Estimates for ideal, clean interfaces

Compound	Functional	Remark	Interface separation energy [J/m²]
Fdd2 Y3Ge5(010) on Pnma MoGe2(100)	ML-r²SCAN+rVV10	-	2.13
tetragonal TiH2(101) on orthorhombic MoO3(100)	ML-r²SCAN+rVV10	this method failed a lab check: work of separation	1.72
cubic MgTe2(100) on cubic CaO(100)	ML-r²SCAN+rVV10	-	0.39
D03 Fe3Si(111) on rhombohedral NaLuS2(0001)	ML-r²SCAN+rVV10	this method failed a lab check: work of separation	1.16
orthorhombic Sr2SnS4(010) on orthorhombic Sr3GeO(100)	ML-r²SCAN+rVV10	-	1.47
monoclinic Sr2Ru3O10(10-1) on orthorhombic Ir3Si4(100)	ML-r²SCAN+rVV10	-	3.68
R-3m NaLuS2(10-14) on Fm-3m LiF(100)	ML-r²SCAN+rVV10	-	0.46
orthorhombic PdSi(011) on hexagonal Ru2B3(10-12)	ML-r²SCAN+rVV10	-	3.25